Properties predicted by machine learning for known or invented materials (not simulated directly).

[ML-DFT (r2SCAN)] W–Ta–Y glass (56 at.% W, 40 at.% Ta and 4 at.% Y) (remark: a learned potential made the glass): formation energy = 0.31 eV per atom
[ML-r2SCAN+rVV10] Ga–Ge–Te–Se glass (13 at.% Ga, 37 at.% Ge, 30 at.% Te and 20 at.% Se) (remark: a learned potential made the glass): formation energy = -0.12 eV per atom
[ML-r2SCAN+rVV10] B–C glass (57 at.% B and 43 at.% C, 2.428 g/cm3) (remark: a learned potential made the glass): formation energy = 0.37 eV per atom
[ML-DFT (r2SCAN)] amorphous W88P12 (remark: a learned potential made the glass): formation energy = 0.29 eV per atom
[ML-r2SCAN+rVV10] hafnium titanium tantalum oxide glass (Ti/(Hf+Ti+Ta) = 0.37, Ta/(Hf+Ti+Ta) = 0.1) (remark: a learned potential made the glass): formation energy = -3.50 eV per atom
[ML-r2SCAN+rVV10] AlYBSiON glass (19.2 at.% Al, 11.1 at.% Y, 7.7 at.% B, 4.7 at.% Si, 38.9 at.% O and 18.3 at.% N) (remark: a learned potential made the glass): formation energy = -2.62 eV per atom
[ML-r2SCAN+rVV10] SiHfON glass (21.3 at.% Si, 17.4 at.% Hf, 29.4 at.% O and 31.9 at.% N) (remark: a learned potential made the glass): formation energy = -2.23 eV per atom
[ML-DFT (r2SCAN)] amorphous Mo52Nb35Co13 (remark: a learned potential made the glass): formation energy = 0.23 eV per atom
[ML-r2SCAN+rVV10] B–Te–Se glass (13 at.% B, 33 at.% Te and 54 at.% Se) (remark: a learned potential made the glass): formation energy = -0.05 eV per atom
[ML-r2SCAN+rVV10] zirconium hafnium titanium yttrium oxide glass (Hf/(Zr+Hf+Ti+Y) = 0.28, Ti/(Zr+Hf+Ti+Y) = 0.16, Y/(Zr+Hf+Ti+Y) = 0.11) (remark: a learned potential made the glass): formation energy = -3.66 eV per atom
[ML-r2SCAN+rVV10] barium bismuth hafnium oxide glass (Bi/(Ba+Bi+Hf) = 0.3, Hf/(Ba+Bi+Hf) = 0.18) (remark: a learned potential made the glass): formation energy = -2.64 eV per atom
[ML-r2SCAN+rVV10] aluminum tungsten gallium zinc oxide glass (W/(Al+W+Ga+Zn) = 0.25, Ga/(Al+W+Ga+Zn) = 0.07, Zn/(Al+W+Ga+Zn) = 0.07) (remark: a learned potential made the glass): formation energy = -2.70 eV per atom
[ML-r2SCAN+rVV10] In–Ge–As glass (71 at.% In, 6 at.% Ge and 23 at.% As) (remark: a learned potential made the glass): formation energy = -0.04 eV per atom
[ML-DFT (r2SCAN)] Ni–Fe–B glass (51 at.% Ni, 32 at.% Fe and 17 at.% B) (remark: a learned potential made the glass): formation energy = -0.02 eV per atom
[ML-DFT (r2SCAN)] Mo–Al–Ni–Zr glass (54 at.% Mo, 26 at.% Al, 12 at.% Ni and 8 at.% Zr) (remark: a learned potential made the glass): formation energy = 0.00 eV per atom
[ML-DFT (r2SCAN)] Co–Ir–Mo glass (81 at.% Co, 12 at.% Ir and 7 at.% Mo) (remark: a learned potential made the glass): formation energy = 0.14 eV per atom
[ML-DFT (r2SCAN)] amorphous Fe68P23B9 (remark: a learned potential made the glass): formation energy = -0.12 eV per atom
[ML-DFT (r2SCAN)] amorphous Fe73Co11B16 (remark: a learned potential made the glass): formation energy = 0.04 eV per atom
[ML-r2SCAN+rVV10] bismuth calcium oxide glass (Ca/(Bi+Ca) = 0.36) (remark: a learned potential made the glass): formation energy = -1.84 eV per atom
[ML-r2SCAN+rVV10] amorphous Sn43Zn32In14Si11 oxide (remark: a learned potential made the glass): formation energy = -1.86 eV per atom
[ML-r2SCAN+rVV10] germanium aluminum zirconium oxide glass (Al/(Ge+Al+Zr) = 0.38, Zr/(Ge+Al+Zr) = 0.12) (remark: a learned potential made the glass): formation energy = -2.46 eV per atom
[ML-r2SCAN+rVV10] Ge–As–Se glass (43 at.% Ge, 22 at.% As and 35 at.% Se) (remark: a learned potential made the glass): formation energy = -0.04 eV per atom
[ML-r2SCAN+rVV10] SiMgON glass (25.8 at.% Si, 12.7 at.% Mg, 56 at.% O and 5.5 at.% N) (remark: a learned potential made the glass): formation energy = -2.78 eV per atom
[ML-r2SCAN+rVV10] barium zirconium oxide glass (Zr/(Ba+Zr) = 0.28) (remark: a learned potential made the glass): formation energy = -3.22 eV per atom